Approximate values: calculated results with some random noise added.

The binding energy of the complex (Hᵢ⁺ + Hᵢ⁺ → (Hᵢ–Hᵢ)²⁺, positive if bound) for interstitial H next to interstitial H in HfO2 (Pca21), according to approximate DFT-HSE06, is 0.0 eV.
Q: What is the approximate DFT-r2SCAN highest TS energy among impurity hops for Si migration by the vacancy mechanism in TiO2 (P42/mnm, rutile, on Ti's site, paired with a vacancy of Ti, charge -4)? A: 2.15 eV.
Based on approximate DFT-r2SCAN, the binding energy of the complex (Al(Ge)⁻ + V(O)⁰ → (Al(Ge)–V(O))⁻, positive if bound) for Al on Ge's site next to a vacancy of O in rutile GeO2 (P42/mnm) is estimated at about 0.33 eV.
For a substitutional Ge dopant neighboring a substitutional N dopant (Ge(Si)–N(Si)) in diamond cubic silicon (Fd-3m), the binding energy of the complex (Ge(Si)⁰ + N(Si)⁻ → (Ge(Si)–N(Si))⁻, positive if bound) at the approximate DFT-r2SCAN level of theory is about 0.1 eV.
Method: approximate DFT-HSE06; property: energy at the Ge site in the second atomic layer of Si₀.₇₅Ge₀.₂₅ relative to the main interface site; structure: N incorporated on Ge or Si sites at the boundary between the Si₀.₇₅Ge₀.₂₅ layer and the underlying Si(001) (1.69·10¹⁴ at./cm²) (remark: another sort of site lies lower; the alloy is an ordered stand-in; a nearly equal site gives another shift); value: about 0.05 eV.
We report the approximate DFT-r2SCAN transition level ε(3+/+) measured from the VBM for Hf at the Ga position neighboring S at the O position (Hf(Ga)–S(O)) in beta-gallium oxide as about 0.95 eV.
Method: approximate DFT-r2SCAN; property: binding energy of the complex (F(O)⁺ + Si(Ge)⁰ → (F(O)–Si(Ge))⁺, positive if bound); structure: F on O's site next to Si on Ge's site in alpha-quartz GeO2 (P3121); value: 0.56 eV.
